ML-r²SCAN+rVV10 with HSE06 band edges predicts that cubic NaF (100) on cubic Ge (111), fit 3 has a valence band lineup (film measured from the substrate) of -5.15 eV.